Estimates, from a fitted model

Columns: ML-estimated formation enthalpy [eV/atom]; ML-estimated bulk modulus [GPa]
manganese dihydride = -0.12 73
Sc5As3 = -1.3 92
P63/mcm Zr5Al3 = -0.47 103
Tl4Cu9 = 0.11 84
Ce3Si11 = -0.45 97
TbSeBr (No. 62) = -2.1 29.8
Ce2ErBr9 = -2.2 25.7
Nd0.9Sm0.1CoO2.985 = -2.6 177
Al2CrF9 = -3.5 67
LiPrO2 = -3.1 109
RbHCl2 = -1.5 13.6
strontium nitride = -0.70 61
lanthanum monoxide = -3.1 129
GdSbSBrCl5 = -1.4 21.6
rubidium hafnium chloride = -2.3 14.6
Yb2Ir4O11 = -1.6 210
CoCd2 = 0.09 78
R-3 NiCl3 = -0.8 27.5
SAl (No. 221) = -1.0 79
La3P22 = -0.50 48.7
CeC = -0.47 88
Cs2KCeCl6 = -2.5 18.2
Ge3Rh2 = -0.47 146
La3As11 = -0.77 59